Values estimated by a neural network.

tetragonal Mg12GaP3N4 (space group P4/mmm) by ML-DFT-r2SCAN => ε2 at 1.5 eV excluding the intraband (Drude) term 4.2
Y2RuSi (space group P21/m) by ML-DFT-r2SCAN => ε2 at 1.5 eV excluding the intraband (Drude) term 26
orthorhombic Ti12FePdPtRh (space group Immm) by ML-DFT-r2SCAN => ε2 at 1.5 eV excluding the intraband (Drude) term 38
orthorhombic BaPd (space group Pnma) by ML-DFT-r2SCAN => ε2 at 1.5 eV excluding the intraband (Drude) term 16
orthorhombic Zn5Ga2 (space group Cmmm) by ML-DFT-r2SCAN => ε2 at 1.5 eV excluding the intraband (Drude) term 31
monoclinic NiO2Te4 (space group C2/m) by ML-DFT-r2SCAN => ε2 at 1.5 eV excluding the intraband (Drude) term 16
Lu6CGe2N2 (space group C2/m) by ML-DFT-r2SCAN => ε2 at 1.5 eV excluding the intraband (Drude) term 15
tetragonal La28Ni3Bi2Te23 (space group P4/mmm) by ML-r²SCAN+rVV10 => ε2 at 1.5 eV excluding the intraband (Drude) term 5.6
tetragonal Cu3SeS4 (space group I-42m) by ML-r²SCAN+rVV10 => ε2 at 1.5 eV excluding the intraband (Drude) term 9
tetragonal Ca5Nb2Au (space group I4/mcm) by ML-DFT-r2SCAN => ε2 at 1.5 eV excluding the intraband (Drude) term 21
tetragonal Co3In (space group I4/mmm) by ML-DFT-r2SCAN => ε2 at 1.5 eV excluding the intraband (Drude) term 20
Sc2Zn3Ga (space group Pmm2) by ML-DFT-r2SCAN => ε2 at 1.5 eV excluding the intraband (Drude) term 19
Zn2Fe4NiRh (space group Pmn21) by ML-DFT-r2SCAN => ε2 at 1.5 eV excluding the intraband (Drude) term 28
orthorhombic La6Ir5Au (space group Immm) by ML-DFT-r2SCAN => ε2 at 1.5 eV excluding the intraband (Drude) term 27
tetragonal GdTiC2 (space group P4/mmm) by ML-DFT-r2SCAN => ε2 at 1.5 eV excluding the intraband (Drude) term 14
CaPd4ZnBi2 (space group I-4m2) by ML-DFT-r2SCAN => ε2 at 1.5 eV excluding the intraband (Drude) term 23
Y3Te4 (space group I-43d) by ML-DFT-r2SCAN => ε2 at 1.5 eV excluding the intraband (Drude) term 2.8
rhombohedral Cr2SnC (space group R-3m) by ML-DFT-r2SCAN => ε2 at 1.5 eV excluding the intraband (Drude) term 28
tetragonal Sr2MgNi3Zn4 (space group P-4m2) by ML-DFT-r2SCAN => ε2 at 1.5 eV excluding the intraband (Drude) term 20
monoclinic Pd2Au6Ga (space group C2/m) by ML-DFT-r2SCAN => ε2 at 1.5 eV excluding the intraband (Drude) term 14
hexagonal ScNbGe (space group P-6m2) by ML-DFT-r2SCAN => ε2 at 1.5 eV excluding the intraband (Drude) term 27
hexagonal YNiAl (space group P-62m) by ML-DFT-r2SCAN => ε2 at 1.5 eV excluding the intraband (Drude) term 18
tetragonal Sr5SiRu4 (space group I4/m) by ML-r²SCAN+rVV10 => ε2 at 1.5 eV excluding the intraband (Drude) term 15
Ca2Ni4Al5 (space group Fmmm) by ML-DFT-r2SCAN => ε2 at 1.5 eV excluding the intraband (Drude) term 16
monoclinic Y6PAs3Se2 (space group C2/m) by ML-r²SCAN+rVV10 => ε2 at 1.5 eV excluding the intraband (Drude) term 0.7
orthorhombic AuZr3Ir2 (space group Pmc21) by ML-DFT-r2SCAN => ε2 at 1.5 eV excluding the intraband (Drude) term 25
orthorhombic KLi3Zr4Se6S2 (space group Pmm2) by ML-DFT-r2SCAN => ε2 at 1.5 eV excluding the intraband (Drude) term 1.5
hexagonal CuNbS2 (space group P63/mmc) by ML-DFT-r2SCAN => ε2 at 1.5 eV excluding the intraband (Drude) term 11
rhombohedral ScMnNb3Ga4Co3 (space group R-3m) by ML-DFT-r2SCAN => ε2 at 1.5 eV excluding the intraband (Drude) term 28
hexagonal TiPt3 (space group P63/mmc) by ML-DFT-r2SCAN => ε2 at 1.5 eV excluding the intraband (Drude) term 38
Eu3Dy2Si3 (space group I422) by ML-DFT-r2SCAN => ε2 at 1.5 eV excluding the intraband (Drude) term 14
hexagonal O5N (space group P-62m) by ML-DFT-r2SCAN => ε2 at 1.5 eV excluding the intraband (Drude) term 0.7